Estimated by a model fitted to DFT

zincblende GaAs in #216, Mn–Si complex (Mnᵢ–Si_Ga) | ML-HSE | binding energy Eb (positive if bound) for neutral pair from neutral constituents 0.19 eV
diamond cubic Si in Fd-3m, Pd on Si's site next to Pd on Si's site | ML-predicted HSE | binding energy Eb (positive if bound) for Fermi level in the middle of the gap 1.27 eV
monoclinic Ga₂O₃, O–S complex (Oᵢ–S_O) | surrogate HSE | binding energy Eb (positive if bound) for (S_O-Oᵢ)⁵⁺ from S_O⁴⁺ + Oᵢ⁺ 1.26 eV
monoclinic ZrO₂, Se–C complex (SeO–CO) | ML-HSE | binding energy Eb (positive if bound) for Fermi level at the conduction band minimum 0.18 eV
α-quartz SiO2 in P3221, Zn on Si's site next to Zr on Si's site | estimated HSE | binding energy Eb (positive if bound) for (Zn_Si-Zr_Si)²⁻ from Zn_Si²⁻ + Zr_Si⁰ 0.04 eV
o-HfO₂ in #29, K–La complex (Kᵢ–La_Hf) | surrogate HSE | binding energy Eb (positive if bound) for (La_Hf-Kᵢ)⁰ from La_Hf⁻ + Kᵢ⁺ 0.36 eV
HfZrO₄ in #7, Ge–Al complex (GeZr–AlHf), compositionally ordered alloy | ML-estimated HSE | binding energy Eb (positive if bound) for Fermi level at the host's own trapped hole's level 0.35 eV
alpha-quartz GeO₂ in #152, Cr–C complex (Crᵢ–C_O) | ML-predicted HSE | binding energy Eb (positive if bound) for (C_O-Crᵢ)²⁺ from C_O⁰ + Crᵢ²⁺ 1.58 eV